Formula  Space group  Case  Functional  Result
monoclinic Rb₃Y₂InSe₆  C2/m, No. 12  temperature: 300  ML-r²SCAN+rVV10  direction-averaged phonon thermal conductivity of the isotopically pure crystal at 300 K from the Boltzmann transport equation with r2SCAN 1.61 W/(m·K)
monoclinic KTl₃U₂S₆  C2/m, No. 12  -  ML-r²SCAN+rVV10  direction-averaged phonon thermal conductivity of the isotopically pure crystal at 300 K from the Boltzmann transport equation with r2SCAN 0.95 W/(m·K)
tetragonal CaCdS₂  P4̄m2, No. 115  at 300 K  ML-r2SCAN  isotopically pure lattice thermal conductivity 5.5 W/(m·K)
orthorhombic CdSiAsSb  I2₁2₁2₁, No. 24  -  ML-r2SCAN  direction-averaged phonon thermal conductivity of the isotopically pure crystal at 300 K from the Boltzmann transport equation with r2SCAN 4.7 W/(m·K)
CaAlAsO  P63mc  at 300 K  ML-r2SCAN  isotopically pure lattice thermal conductivity 10.0 W/(m·K)
tetragonal MgCaCr₂O₈  I4̄m2, No. 119  at 300 K  ML-r2SCAN  isotopically pure lattice thermal conductivity 1.89 W/(m·K)
monoclinic Ba₂SrWO₆  P2₁/c, No. 14  at 300 K  ML-r2SCAN  isotopically pure lattice thermal conductivity 1.27 W/(m·K)
Nb4Co2Sn4TePIr3  Pm  at 300 K  ML-r2SCAN  isotopically pure lattice thermal conductivity 9.5 W/(m·K)
monoclinic cobalt(II) metavanadate  C2/m, No. 12  at 300 K  ML-r²SCAN+U  isotopically pure lattice thermal conductivity 4.5 W/(m·K)
NaP  P21/c  at 300 K  ML-r2SCAN  isotopically pure lattice thermal conductivity 1.20 W/(m·K)
orthorhombic KTlBaZn₂Si₂Te₈  P222, No. 16  temperature: 300  ML-r2SCAN  direction-averaged phonon thermal conductivity of the isotopically pure crystal at 300 K from the Boltzmann transport equation with r2SCAN 0.34 W/(m·K)
orthorhombic CaIn₂SnN₄  Pmn2₁, No. 31  at 300 K  ML-r2SCAN  isotopically pure lattice thermal conductivity 27.3 W/(m·K)
TiSn2Mo2W3O21  P-1  at 300 K  ML-r²SCAN+U  isotopically pure lattice thermal conductivity 4.4 W/(m·K)
tetragonal CuGa₃Sb₂Se₂  P4̄m2, No. 115  -  ML-r²SCAN+rVV10  direction-averaged phonon thermal conductivity of the isotopically pure crystal at 300 K from the Boltzmann transport equation with r2SCAN 9.1 W/(m·K)
hexagonal MgCd₃Te₄  P6₃/mmc, No. 194  -  ML-r²SCAN+rVV10  direction-averaged phonon thermal conductivity of the isotopically pure crystal at 300 K from the Boltzmann transport equation with r2SCAN 1.98 W/(m·K)
orthorhombic iron(II) orthosilicate  Pmn2₁, No. 31  -  ML-r2SCAN  direction-averaged phonon thermal conductivity of the isotopically pure crystal at 300 K from the Boltzmann transport equation with r2SCAN 4.9 W/(m·K)